At the ML-r²SCAN level, a (112̄0)-oriented trigonal InAl₉N₁₀ surface [No. 156] shows an ionisation energy of 5.50 eV.